Estimates, from a fitted model

ML-estimated thermal conductivity [W/(cm K)]:
lead lanthanum fluoride Pb0.999La0.001F2.001 | 0.013
Re3Te4Cl | 0.013
SRuYb | 0.046
BeSnP2 | 0.19
HgGeSb2 (I-42d) | 0.023
CsNa6AsS5 | 0.0078
InCuCl2O | 0.015
Cd0.2Hg0.802Te0.97Sb0.028 | 0.0075
Pb0.57Sn0.43S (Pnma) | 0.0053
NbBrO5 | 0.018
praseodymium iron nitride PrFe4N12 | 0.073
NaMgAs2Co | 0.025
Sc5Sb4S | 0.19
RbEu2Br5 (I4/mcm) | 0.0079
strontium selenide SrSe3 | 0.012
DyCd3Ge3P7 | 0.028
HgTmIr | 0.17
europium iron phosphide EuFe5P3 | 0.031
La4Ge3Se12 | 0.008
LaO | 0.43
strontium bismuth selenide SrBi2Se4 | 0.0076
NdSiPd | 0.066
TiC0.9312B0.0388 | 0.39
NbCu3Se0.06S3.94 | 0.038